Estimates, from a fitted model

Columns: ML-estimated atomic volume [Å³]; ML-estimated ΔH_f [eV/atom]
Ge2BP is 16.53 -0.16
Eu2Y2GeO8 is 13.45 -3.39
ReBSe3Cl6 is 25.8 -0.69
VCl2C3H6N4 is 12.01 -0.20
CsSmAs4O12 is 15.48 -1.96
SmHf3Co3Ge6 is 16.27 -0.67
CdHgC4Se3.8S0.2N4 is 21.9 0.28
MnAs2Se6N6F18 is 17.25 -1.33
Te4SeNO2F4 is 19.07 -1.07
Mn3Na2H24Ni6N12 is 9.14 -0.29
HfTe4Sn is 30.8 -0.60
GeH12O4Tb4 is 10.27 -1.36
N4Se3I2 is 24.7 0.52
LaMn0.64Ga0.36O3 is 12.08 -3.02
Ni2Mo3C0.79N0.21 is 12.13 -0.14
Ce2K4C5O15 is 13.75 -2.34
Rb5FeMo4O16 is 17.73 -2.11
MnAsH4V5PS3 is 12.43 -0.70
Hf2N2O (P-3m1) is 12.19 -2.49
VTeSe2F6 is 17.89 -1.93
K5TlCTe3O3 is 29.5 -1.24
K4CoGaS5 is 25.8 -1.22
CsLaO2 is 21.2 -2.86
NdScTe3 is 30.0 -1.55